Estimates from a network trained on simulations (not calculations)

ML-DFT (r2SCAN) run on RhCaSi in P2_1/c, no. 14, (100) surface finished: mean tensile surface stress (τ11 + τ22)/2 = 1.2 N/m
ML-r2SCAN+U run on CrScCl6 in Fm-3m, no. 225, (110) surface finished: mean tensile surface stress (τ11 + τ22)/2 = 0.0 N/m